These calculated values have been blurred a little, so none is exact

approximate HSE06 run on monoclinic ZrHfO4 (space group Pc, no. 7), complex formed by a carbon atom occupying an oxygen lattice site and a nitrogen atom occupying an oxygen lattice site (C_O–N_O), an ordered alloy (remark: a level of C_O–N_O may be missing) finished: transition level above valence band (+1/0) = 3.84 eV
approximate HSE06 run on orthorhombic HfO2 (space group Pca21, no. 29), tantalum atom occupying a hafnium lattice site (Ta_Hf) (remark: some electrons of Ta_Hf(-3) may be the host's own) finished: transition level above valence band (-1/-3) = 5.1 eV
approximate HSE06 run on 4H-SiC, complex formed by a gallium atom occupying a silicon lattice site and a sulfur atom occupying a carbon lattice site (Ga_Si–S_C) (remark: at or just beyond a band edge in HSE06) finished: transition level above valence band (0/-1) = 2.82 eV